Machine-learning estimates, not calculations

V5Si3(100) grown on MgPd(100) by estimated r²SCAN+rVV10 → work of separation 3.83 J/m²